Surrogate-model predictions

Within ML-estimated r2SCAN+rVV10, the Ag2F(10-10)/TiO2(100) [P42/mnm] interface (remark: this method failed a lab check: work of separation) is found to have a work per unit area to separate the interface into two free surfaces of 1 J/m2.
Within ML-estimated r2SCAN+rVV10, the CuSe2(001)/CaZn2As2(10-11) interface (remark: this method failed a lab check: work of separation) is found to have a work per unit area to separate the interface into two free surfaces of 0.7 J/m2.
P4/mmm SrNb4O6(001) on F-43m InP(100) was studied in ML-estimated r2SCAN+rVV10 (remark: this method failed a lab check: work of separation), where its work per unit area to separate the interface into two free surfaces equals 1.3 J/m2.
Within ML-estimated r2SCAN+rVV10, P63mc GaN(0001)B on P63/mmc WS2(0001) is found to have a work per unit area to separate the interface into two free surfaces of 0.5 J/m2.